Rough figures, taken from calculations and perturbed at random

Crystal & Space group & Case & Functional & Remark & Result \\
\hline
wurtzite AlN & - & single Ca atom replacing Al directly beside Ca at a site normally held by Al & approximate HSE06 & - & depth of the -1/-2 level below the CBM 3.35 eV \\
alpha-Al2O3 & - & C on Al's site next to Ge on Al's site & approximate HSE06 & C_Al–Ge_Al(-2) has rearranged away from the named sites; the host may rearrange around C_Al–Ge_Al(-2); C_Al–Ge_Al(-3) has rearranged away from the named sites; the host may rearrange around C_Al–Ge_Al(-3) & E_C − ε(-2/-3) 2.3 eV \\
monoclinic HfO2 & P21/c & Mg_Hf-N_O pair & approximate HSE06 & Mg_Hf–N_O(+3) has rearranged away from the named sites & energy of the +3/+2 transition below the conduction band bottom 4.72 eV \\
Hf0.5Zr0.5O2 in hafnia's polar orthorhombic form, with Hf and Zr in alternate (001) planes & - & Si on the Hf sublattice in the first coordination shell of Mg substituting for Hf & approximate HSE06 & the host may rearrange around Mg_Hf–Si_Hf(+1); a lower state of Mg_Hf–Si_Hf(+1) may be missing; the host may rearrange around Mg_Hf–Si_Hf(0) & CBM-referenced depth of ε(+1/0) 4.63 eV \\